Properties predicted by machine learning.

| crystal | symmetry | case | theory | remark | result |
|---|---|---|---|---|---|
| C4H6O2N2 | P21/c | - | ML-r2SCAN+rVV10, averaged at 300 K | - | average hole effective mass 4 m_0 |
| Ga(010)/wolframite-structured InTaO4(−111) | - | - | ML-r2SCAN+rVV10 with HSE06 band edges | - | n-type SBH 1.7 eV |
| CsK2YTa2O8 | P-3 | (0001) surface | ML-r2SCAN | - | E_vac − E_VBM 6.1 eV |
| Ca3MgGe4O12 | P-1 | interstitial Mg, in the growth that favours it most | ML-r2SCAN with HSE06 band edges | further charges may be stable | defect formation energy with EF halfway between the VBM and CBM 1.5 eV |
| RhTe2/ML h-BN contact | - | - | ML-r2SCAN+rVV10 with HSE06 band edges | this method failed a lab check | n-type SBH 3.8 eV |
| LaCo6Si6 | P6/mmm | - | ML-r2SCAN | - | room-temperature resistivity 23 micro-ohm cm |
| CaSi/c-BN(001) interface | - | - | ML-r2SCAN | - | interface energy per unit area 3.3 J m-2 |
| η′-Cu6Sn5(001)/rhombohedral Bi2Se3(0001) stack | - | - | ML-r2SCAN+rVV10 | this method failed a lab check | work per unit area to separate the interface into two free surfaces 0.6 J m-2 |